Estimated by a model fitted to DFT

| compound | functional | remark | work of separation [J m-2] |
|---|---|---|---|
| antimony(011̄5) on top of GST(0001) | ML-r2SCAN+rVV10 | this method failed a lab check: work of separation | 0.2 |
| LaNi₂(111) on top of LaZn(110) | ML-r2SCAN+rVV10 | - | 1.8 |
| Fm-3m ScSb(100) on Fd-3m ScNi2(100) | ML-r2SCAN+rVV10 | - | 2.2 |
| Pm-3m SrTl(110) on Pm-3m Ti3AlC(100) | ML-r2SCAN+rVV10 | - | 1.8 |
| lithium(110) bonded to zirconium carbide (001) | ML-r2SCAN+rVV10 | this method has passed no lab check, and failed one on pairs that react | 1.6 |
| iridium oxide (100) on top of ThRh₃(100) | ML-r2SCAN+rVV10 | - | 3.4 |
| yttrium(0001) bonded to zinc metatitanate (0001) | ML-r2SCAN+rVV10 | this method failed a lab check: a work of adhesion's change between two substrates | 2.8 |
| gadolinium niobate (110) on top of Cu₂HgSiS₄(010) | ML-r2SCAN+rVV10 | - | 0.6 |
| TbHg(111) on top of Cu₂CdSnTe₄(001) | ML-r2SCAN+rVV10 | this method failed a lab check: work of separation | 2.2 |
| cobalt digermanide (110) on top of titanium hydride (101) | ML-r2SCAN+rVV10 | - | 2.5 |
| YMg(110) on top of silver aluminum telluride (110) | ML-r2SCAN+rVV10 | this method failed a lab check: work of separation | 1.5 |
| Ba₂ZnAs₂(010) on top of Ca₃PN(100) | ML-r2SCAN+rVV10 | - | 0.7 |
| lead(001) bonded to titanium nitride (110) | ML-r2SCAN+rVV10 | this method has passed no lab check, and failed one on pairs that react | 1.3 |
| PdCu₃(111) on top of divanadium carbide (010) | ML-r2SCAN+rVV10 | - | 3.8 |
| P213 PtAl(110) on I-42d CuInSe2(110) | ML-r2SCAN+rVV10 | this method failed a lab check: work of separation | 1.4 |
| palladium monosilicide (011) on top of dicobalt silicide (100) | ML-r2SCAN+rVV10 | - | 4.1 |